{"formula": "Zn0.74Ga0.26O1.13 glass", "xc": "ML-DFT-r2SCAN", "remark": "a learned potential made the glass", "static dielectric constant ε0": 12.0}
{"formula": "amorphous Ge38Hf18Te44", "xc": "ML-DFT-r2SCAN", "remark": "a learned potential made the glass", "static dielectric constant ε0": 24.3}
{"formula": "Sn0.2Ge0.23Sb0.08S0.49 glass", "xc": "ML-DFT-r2SCAN", "remark": "a learned potential made the glass", "static dielectric constant ε0": 24.6}
{"formula": "B0.66Ga0.34O1.5 glass", "xc": "ML-DFT-r2SCAN", "remark": "a learned potential made the glass", "static dielectric constant ε0": 5.82}
{"formula": "amorphous La39Hf29Al20Y12 oxide", "xc": "ML-DFT-r2SCAN", "remark": "a learned potential made the glass", "static dielectric constant ε0": 19.7}
{"formula": "amorphous Ti31Si69 at 2.513 g/cm³", "xc": "ML-DFT-r2SCAN", "remark": "a learned potential made the glass", "static dielectric constant ε0": 19.8}
{"formula": "Si0.45Sb0.1Se0.45 glass", "xc": "ML-DFT-r2SCAN", "remark": "a learned potential made the glass", "static dielectric constant ε0": 9.6}
{"formula": "amorphous La50Co50 oxynitride with 20% N", "xc": "ML-DFT-r2SCAN", "remark": "a learned potential made the glass", "static dielectric constant ε0": 21.4}
{"formula": "indium silicon oxynitride glass (Si/(In+Si) = 0.4, N/(N+O) = 0.87)", "xc": "ML-DFT-r2SCAN", "remark": "a learned potential made the glass", "static dielectric constant ε0": 14.7}
{"formula": "amorphous Si61Ge20Te19", "xc": "ML-DFT-r2SCAN", "remark": "a learned potential made the glass", "static dielectric constant ε0": 16.6}
{"formula": "silicon zirconium aluminum oxynitride glass (Zr/(Si+Zr+Al) = 0.2, Al/(Si+Zr+Al) = 0.18, N/(N+O) = 0.7)", "xc": "ML-DFT-r2SCAN", "remark": "a learned potential made the glass", "static dielectric constant ε0": 11.6}
{"formula": "Te0.84Al0.16O1.92 glass", "xc": "ML-DFT-r2SCAN", "remark": "a learned potential made the glass", "static dielectric constant ε0": 18.5}
{"formula": "Ge0.76Nb0.24O2.12 glass", "xc": "ML-DFT-r2SCAN", "remark": "a learned potential made the glass", "static dielectric constant ε0": 7.8}
{"formula": "Zn0.6Ga0.33Hf0.07O1.235 glass", "xc": "ML-DFT-r2SCAN", "remark": "a learned potential made the glass", "static dielectric constant ε0": 13.0}
{"formula": "amorphous Sn51In26Si23 oxide", "xc": "ML-DFT-r2SCAN", "remark": "a learned potential made the glass", "static dielectric constant ε0": 12.3}
{"formula": "amorphous Zn47Ge27W14Ta12 oxide", "xc": "ML-DFT-r2SCAN", "remark": "a learned potential made the glass", "static dielectric constant ε0": 11.9}